Surrogate-model predictions

According to ML-estimated r2SCAN+rVV10, HoHg(111) on a CaTe(100) substrate (remark: this method failed a lab check: work of separation) has a work of separation of 1 J/m².

According to ML-estimated r2SCAN+rVV10, Pm-3m BaZrO3(110) on P4/nmm AcOCl(001) has a work of separation of 1.1 J/m².

According to ML-estimated r2SCAN+rVV10, ScPt(110) on a hexagonal BN(0001) substrate (remark: this method failed a lab check: work of separation) has a work of separation of 0.4 J/m².

At the ML-estimated r2SCAN+rVV10 level, Na₂PtO₂(001) on a TeO₂(101) substrate shows a work of separation of 1 J/m².